Within ML-r²SCAN with HSE06's shift, amorphous Bi38Te62 (remark: a learned potential made the glass; this method failed a lab check) is found to have a predicted Tauc gap of 0.9 eV.

non-crystalline GeTeSe (atomic ratio Ge:Te:Se = 6:40:54) was studied in ML-r²SCAN with HSE06's shift (remark: a learned potential made the glass; this method failed a lab check), where its predicted Tauc gap equals 0.8 eV.

Within ML-r²SCAN with HSE06's shift, non-crystalline PTeS (atomic ratio P:Te:S = 39:34:27) (remark: a learned potential made the glass; this method failed a lab check) is found to have a predicted Tauc gap of 1.0 eV.

non-crystalline Ta$_{21.2}$Zn$_{13}$O$_{65.9}$ was studied in ML-r²SCAN with HSE06's shift (remark: a learned potential made the glass; this method failed a lab check), where its predicted Tauc gap equals 4.7 eV.

Within ML-r²SCAN with HSE06's shift, non-crystalline Nb$_{17.8}$B$_{9.9}$Sr$_{6.5}$O$_{65.8}$ (remark: a learned potential made the glass; this method failed a lab check) is found to have a predicted Tauc gap of 4.4 eV.

Within ML-r²SCAN with HSE06's shift, non-crystalline Hf$_{18.6}$La$_{7.9}$Al$_{6.4}$Zr$_{2.9}$O$_{64.3}$ (remark: a learned potential made the glass; this method failed a lab check) is found to have a predicted Tauc gap of 5.5 eV.

non-crystalline La–Zr–O–N (42.47 at.% La, 0.87 at.% Zr, 39.1 at.% O and 17.56 at.% N) was studied in ML-r²SCAN with HSE06's shift (remark: a learned potential made the glass; this method failed a lab check), where its predicted Tauc gap equals 2.8 eV.

Within ML-r²SCAN with HSE06's shift, amorphous Pt64B18P15Hf3 oxide (remark: a learned potential made the glass; this method failed a lab check) is found to have a predicted Tauc gap of 3.8 eV.

Within ML-r²SCAN with HSE06's shift, amorphous Co81Ti19 oxide (remark: a learned potential made the glass; this method failed a lab check) is found to have a predicted Tauc gap of 3.8 eV.

non-crystalline Nb$_{15.5}$La$_{11.5}$Al$_{4.7}$Bi$_2$O$_{66.2}$ was studied in ML-r²SCAN with HSE06's shift (remark: a learned potential made the glass; this method failed a lab check), where its predicted Tauc gap equals 4.4 eV.

non-crystalline Si–Sc–Al–Ca–O–N (14.8 at.% Si, 12.2 at.% Sc, 9.3 at.% Al, 5.9 at.% Ca, 38.2 at.% O and 19.7 at.% N) was studied in ML-r²SCAN with HSE06's shift (remark: a learned potential made the glass; this method failed a lab check), where its predicted Tauc gap equals 4.5 eV.

Within ML-r²SCAN with HSE06's shift, non-crystalline Pb$_{32.2}$Ti$_{4.3}$W$_{3.4}$Zr$_3$O$_{57.1}$ (remark: a learned potential made the glass; this method failed a lab check) is found to have a predicted Tauc gap of 3.0 eV.